ML estimates for known or invented materials (not first-principles results).

With ML-DFT-HSE06, we obtain for La8Si2GeSe6N8 (P2_1) a clamped-ion dielectric permittivity ε(∞) of 6.50.
Calculations on BiScO3 (bismuth scandium oxide) (I4/m) with ML-r2SCAN+U and HSE06 yield a clamped-ion dielectric permittivity ε(∞) of 4.46.
With ML-DFT-r2SCAN, we obtain for Ag2SiTe2S (Cmc2_1) a clamped-ion dielectric permittivity ε(∞) of 9.3.
With ML-DFT-HSE06, we obtain for Nd2HfO5 (neodymium hafnium oxide) (Pnma) a clamped-ion dielectric permittivity ε(∞) of 3.84.